Neural-network predictions for known or invented materials (not calculations).

formula; symmetry; case; theory; remark; result
Cu3Au(111) on PbO(001) (litharge structure); -; -; ML-r²SCAN+rVV10 with HSE06 band edges; -; electron barrier 0.78 eV
Cu2ZnSiTeS3; Cm; Sb substitutional on Te; ML-HSE06; further charges may be stable; transition level above valence band (0/-1) 0.79 eV
HfO(CO3); Pbca; -; ML-DD-r²SCANH with spin-orbit coupling; -; predicted band gap 7.62 eV
non-crystalline Na14Ta51Se35; -; -; ML-r²SCAN+rVV10; a learned potential made the glass; formation energy -0.53 eV/atom
ZnO/In0.1875Al0.8125N on GaN(0001); -; -; ML-HSE06+SOC; this method failed a lab check; electron barrier from the first layer into the second 0.71 eV
BeZn2H6; Pca21; -; ML-r2SCAN; -; predicted band gap 4.11 eV
Li6Ge2O7; P21/c; -; ML-r2SCAN; -; electronic permittivity 2.73
C10H10N4O3; C2; -; ML-r²SCAN+rVV10; -; formation energy -0.16 eV per atom